Estimated by a model fitted to DFT

| Compound | Functional | Remark | Work of separation [J/m²] |
|---|---|---|---|
| Fm-3m Pd(110) on P63/mcm Sc5Ge3(0001) | ML-predicted r2SCAN+rVV10 | - | 4.9 |
| nickel monoboride (010) (Cmcm)/titanium trialuminide (112) (I4/mmm) | ML-predicted r2SCAN+rVV10 | - | 3.2 |
| platinum(111) (Fm-3m)/strontium oxide (100) (Fm-3m) | ML-predicted r2SCAN+rVV10 | this method failed a lab check: work of separation | 1.2 |
| ruthenium(10-11) (P63/mmc)/iridium(100) (Fm-3m) | ML-predicted r2SCAN+rVV10 | - | 5.9 |
| copper dialuminide (101) (I4/mcm)/SrTl(110) (Pm-3m) | ML-predicted r2SCAN+rVV10 | - | 1.7 |
| rubidium iodide (110) (Fm-3m)/gadolinium aluminate (001) (Pnma) | ML-predicted r2SCAN+rVV10 | - | 0.4 |
| tungsten diboride (0001) (P63/mmc)/copper(I) bromide (111)A (F-43m) | ML-predicted r2SCAN+rVV10 | this method failed a lab check: work of separation | 1.9 |
| Ta3Al2C(100) (P4132)/palladium(100) (Fm-3m) | ML-predicted r2SCAN+rVV10 | - | 4.9 |
| magnesium oxide (100) (Fm-3m)/potassium niobate (100) (Amm2) | ML-predicted r2SCAN+rVV10 | - | 0.4 |
| P4/mbm Hf3Si2(100) on Fm-3m Cu(110) | ML-predicted r2SCAN+rVV10 | - | 3.8 |
| silver(III) oxide (110) (Fdd2)/calcium carbonate (0001) (R-3c) | ML-predicted r2SCAN+rVV10 | - | 1.2 |
| ruthenium diboride (110) (Pmmn)/bismuth oxyselenide (112) (I4/mmm) | ML-predicted r2SCAN+rVV10 | this method failed a lab check: work of separation | 1.2 |
| thallium(III) fluoride (010) (Pnma)/yttrium phosphate (110) (I41/amd) | ML-predicted r2SCAN+rVV10 | - | 1.1 |
| molybdenum diboride (10-11) (R-3m)/ruthenium(0001) (P63/mmc) | ML-predicted r2SCAN+rVV10 | - | 5.1 |
| FeNi3(110) (Pm-3m)/discandium carbide (0001) (P-3m1) | ML-predicted r2SCAN+rVV10 | - | 3.5 |
| potassium peroxide (110) (Cmce)/MgO2H2(0001) (P-3m1) | ML-predicted r2SCAN+rVV10 | - | 0.5 |
| P-3m1 TiTe2(0001) on F-43m ZnS(100) | ML-predicted r2SCAN+rVV10 | this method failed a lab check: work of separation | 0.3 |
| cesium hexachloroplumbate(IV) (111) (Fm-3m)/copper selenophosphate (010) (Pmn21) | ML-predicted r2SCAN+rVV10 | - | 0.3 |
| gallium nitride (100) (F-43m)/gadolinium niobate (110) (C2/c) | ML-predicted r2SCAN+rVV10 | - | 1.8 |
| actinium(100) (Fm-3m)/calcium(100) (Fm-3m) | ML-predicted r2SCAN+rVV10 | - | 1.3 |
| P4mm BaTiO3(100) on Fm-3m CeO2(110) | ML-predicted r2SCAN+rVV10 | - | 1.8 |
| I4/mcm Zr2Si(001) on R-3m CuCrO2(1-102) | ML-predicted r2SCAN+rVV10 | this method failed a lab check: work of separation | 2.8 |
| C2/m Nb2Se(001) on P4/mbm KAlF4(001) | ML-predicted r2SCAN+rVV10 | this method failed a lab check: work of separation | 0.2 |
| thorium monotelluride (110) (Pm-3m)/platinum manganese (101) (P4/mmm) | ML-predicted r2SCAN+rVV10 | - | 2.5 |
| ruthenium(10-10) (P63/mmc)/cadmium selenide (110) (F-43m) | ML-predicted r2SCAN+rVV10 | this method failed a lab check: work of separation | 2 |
| aluminum diboride (0001) (P6/mmm)/cadmium telluride (111)A (F-43m) | ML-predicted r2SCAN+rVV10 | this method failed a lab check: work of separation | 0.6 |
| TiW(111) (Fd-3m) [bcc (111)]/Ru5Si3(110) (Pbam) | ML-predicted r2SCAN+rVV10 | - | 5.3 |
| platinum silicide (011) (Pnma)/cobalt(111) (Fm-3m) | ML-predicted r2SCAN+rVV10 | - | 3.3 |
| Pd3Te2(010) (Cmcm)/thallium chloride (100) (Pm-3m) | ML-predicted r2SCAN+rVV10 | this method failed a lab check: work of separation | 0.7 |
| Pa-3 PdSb2(110) on I-42d AgAlTe2(101) | ML-predicted r2SCAN+rVV10 | this method failed a lab check: work of separation | 0.8 |
| 4H silicon carbide (0001)B/SrMg2N2(0001) (P-3m1) | ML-predicted r2SCAN+rVV10 | - | 2.8 |
| Pnma LaRhO3(001) on R3c BiFeO3(11-20) | ML-predicted r2SCAN+rVV10 | - | 3.1 |